Predictions of a model fitted to DFT for known or invented materials:

compound, symmetry, system, functional, result
MgPt(BO3)2, R-3, -, ML-r²SCAN, vibrational free energy at 100 K 105 meV atom⁻¹
FrPtIO₆, P312, -, ML-r²SCAN, predicted E_gap with SO coupling 2.2 eV
NaY₆AgF₂₀, P2₁, 300 K, ML-r²SCAN, 50% quantile of the κL-weighted phonon frequency distribution 45 cm^-1
Co5TaIr4, P4/mmm, -, ML-r²SCAN, SOC-corrected cohesive energy 5.7 eV/atom
bcc Cr(111)/kagome CoSn(0001) interface, -, -, ML-r2SCAN+rVV10, contact potential difference Φ(Cr) − Φ(CoSn) -0.9 eV
vacancy-ordered double perovskite Cs₂ZrCl₆(110)/tetragonal MgF₂(110), -, -, ML-r2SCAN+rVV10 with HSE06 band edges, conduction band offset of Cs₂ZrCl₆ with respect to MgF₂ -2.0 eV
Mn₃Ir₄Ga, P6̄m2, -, ML-r²SCAN, 550 nm reflectance 58 %
Zr₂TaRu₅Si₂, P4/mbm, -, ML-r²SCAN, interband ε2 at 1 eV 13